NiAl(110) on Hf-terminated SrHfO₃(010)
functional: ML-r²SCAN+rVV10
remark: this method failed a lab check
ideal work of separation (W_sep): 1.3 J m⁻²

FeCaSi₂O₆ (No. 15), (201̄) facet, from the bulk band edges
functional: ML-HSE06 hybrid DFT
ionization energy: 4.9 eV

C₂₄H₃₄O₁₄ (No. 2)
functional: ML-r²SCAN+rVV10
CBM effective mass: 10 m_e

Na4CdP2 (C2)
functional: ML-r²SCAN+rVV10
E_form: -0.4 eV/atom

SiS₂(010)/trigonal La₂O₃(0001) stack
functional: ML-r²SCAN+rVV10 with HSE06 band edges
valence band offset ΔE_v (positive if lower in the substrate): -0.8 eV

SiO₂ covered by Sr₃Hf
functional: ML-r2SCAN meta-GGA
remark: a learned potential made the glass; this method failed a lab check
gate electrode EWF: 2.9 eV

Sc₂ZnO₄ (No. 227), substitutional Sb impurity at the Zn site
functional: ML-DD-RSH-CAM
remark: further charges may be stable
ε(+/0) − E_v: 5.8 eV

VNbSc₂O₈ (No. 19)
functional: ML-r2SCAN meta-GGA
hole effective mass m_h*: 5 m_e

Zn₂Fe₂ErC (No. 123), (001) facet
functional: an ML model of the study of adsorption in HSE06+D4 (starting from r²SCAN's structures)
HSE06+D4 adsorption energy of hydrogen: -0.9 eV

Ru(0001) deposited on rhombohedral CuAlO₂(011̄2)
functional: ML-r²SCAN+rVV10 with HSE06 band edges
remark: this method failed a lab check
n-type barrier height: 1.7 eV

TaSb₂(201̄) deposited on HoNiSb(100)
functional: ML-r²SCAN+rVV10 with HSE06 band edges
remark: this method failed a lab check; 4f levels left out
n-type barrier height: 0.3 eV

NbIn₅ (No. 12), (110) facet
functional: ML-r2SCAN meta-GGA
work function: 4.1 eV